Estimates, from a fitted model

Columns: ML-estimated Debye θ [K]; ML-estimated shear modulus [GPa]; ML-estimated volume per atom [Å³]
LaAsAl5: 399 43.5 20.7
Mg3Si2Te6: 187 16.6 29.1
Re3Si7: 554 156 12.87
Os5As4: 306 96 15.36
GeNi3N: 339 60 10.77
PSeS: 173 8.8 25.5
Tl0.94Mo2.1Cd0.9Se3 (#176): 164 16.3 23.9
La3Al0.3In0.7N: 244 39.9 26.8
NbPCo: 496 124 12.73
Li0.291Na0.009S2Ta (#194): 250 38.7 18.42
RbAs2O6: 369 35.2 14.64
B4CoSm: 702 153 10.03
NiYSb2: 269 39.0 22.0
Ca2PdO3: 498 68 13.20
Ca10Al2Si5O23: 578 51 12.89
Al5InP (#123): 331 28.8 19.53